These calculated values have been blurred a little, so none is exact

approximate HSE06 predicts that a nearest-neighbor pair of magnesium in place of one aluminum atom and beryllium substituting for aluminum in wurtzite AlN has a ε(+1/0) − E_V of 0.34 eV.
approximate HSE06 gives Al on Hf's site next to Zr on Hf's site in polar orthorhombic HfO2 a transition level above valence band (+1/0) of 0.14 eV.
approximate HSE06 gives the O_i-O_i complex in 4H-SiC (remark: O_i–O_i(+2) can rearrange into a lower defect) a (+2/0) level measured from the valence band maximum of 1.01 eV.
approximate HSE06 gives the Zn_In-F_i pair in bixbyite In2O3 (remark: Zn_In–F_i(+1) can rearrange into a lower defect; Zn_In–F_i(0) can rearrange into a lower defect; the host may rearrange around Zn_In–F_i(0); Zn_In–F_i can rearrange into a lower defect) a position of the +1/0 level above the VBM of 0.01 eV.
approximate HSE06 predicts that Mn on Ga's site next to interstitial N in wurtzite GaN in P63mc has a transition level above valence band (+2/+1) of -0.07 eV.
approximate HSE06 gives a Cl atom occupying an O site paired with a H interstitial in monoclinic ZrO2 a 0/-1 thermodynamic level (from VBM) of 5.14 eV.